| crystal | space group | theory | remark | result |
|---|---|---|---|---|
| Au4S3 | Pnnm | ML-r²SCAN + spin-orbit coupling | - | valence-band spin-splitting strength α_v 0.0000 eV Å |
| film of hexagonal TaB2 (0001) on cubic AlP (110) | - | ML-r²SCAN+rVV10 with HSE06 band edges | this method failed a lab check | hole injection barrier 1.84 eV |